To the reader: each result here is what a machine-learned model estimates the named functional would give, not a calculation or measurement. Some random noise has been added.

Checked the ML-predicted r2SCAN+rVV10 relaxed separation work for Ru(0001) in contact with Sr-ended SrSnO3(010) (orthorhombic perovskite structure) across an interface containing a sheet density of 5.1e14 Cr atoms per cm² (remark: this method failed a lab check: a work of adhesion's change between two substrates) and got 2.7 J/m2.
The relaxed adhesion energy (work per area to split the interface, minimized over which surface keeps the impurity) for an overlayer of Bi(0001) on MnP-type PtSi(111) with 7.5 H atoms per square nanometre at the buried interface (remark: not checked against measurements), according to ML-predicted r2SCAN, is about 0.5 J/m2.
ML-predicted r2SCAN+rVV10 relaxed adhesion energy (work per area to split the interface, minimized over which surface keeps the impurity) for NbC(001) (rock salt structure) covered first with N impurities at 8.0e14 cm⁻² and then with Mo(110) (remark: this method has passed no lab check, and failed one on pairs that react): 2.0 J/m2.
The predicted film-substrate work of separation (including relaxation, with the impurity remaining on the surface where it is more stable) for the interface between Nb(110) and Mo2C(111) (ζ-Fe2N structure) containing 4.1e14 atoms/cm² of Cl (remark: this method has passed no lab check, and failed one on pairs that react), using ML-predicted r2SCAN+rVV10, is about 1.7 J/m2.
For a system consisting of an overlayer of W(110) on LaPO4(010) (monazite structure) with a sheet density of 9.3e14 N atoms per cm² at the buried interface (remark: this method failed a lab check: a work of adhesion's change between two substrates), the ML-predicted r2SCAN+rVV10 work of separation (relaxed separated slabs minus the joined interface, per unit area, with the impurity on its preferred side) is 0.75 J/m2.
For Cd(0001) on YTaO4(-111) (M′-fergusonite structure) with P impurities at 6.5e14 cm⁻² where the two meet (remark: not checked against measurements), the relaxed separation energy per unit area at the ML-predicted r2SCAN level of theory is 0.4 J/m2.
